Co3Ni2Ir6 (P-1) was studied in ML-DFT-r2SCAN, where its mean linear CTE at 300 K equals 8.6 ppm/°C.
Within ML-DFT-r2SCAN, SrAg2In6 (P4/mmm) is found to have an electrical resistivity at 300 K of 19.7 uOhm cm.
A (102)-oriented surface of ZnMg3Se4 (I-42m) was studied in ML-DFT-r2SCAN, where its IP equals 6.36 eV.
Within ML-DFT-r2SCAN, Cd2BeO3 (Cmc21) is found to have a formation enthalpy of -1.75 eV atom⁻¹.
Al3Au3O2F14 (Pmn2_1) was studied in ML-DFT-r2SCAN, where its estimated band gap equals 2.09 eV.
Within ML-DFT-r2SCAN, Ti9C6Bi2 (P-31m) is found to have a formation enthalpy of -0.77 eV atom⁻¹.
Within ML-r2SCAN with HSE06's shift, non-crystalline Zr–W–O (30.3 at.% Zr, 2.3 at.% W and 67.4 at.% O) (remark: a learned potential made the glass; this method failed a lab check) is found to have an estimated Tauc optical gap of 4.49 eV.
non-crystalline Si–Sn–O–N (26.5 at.% Si, 11.9 at.% Sn, 30.8 at.% O and 30.8 at.% N) was studied in ML-r2SCAN+rVV10 (remark: a learned potential made the glass), where its formation energy per atom (E_form) equals -1.63 eV atom⁻¹.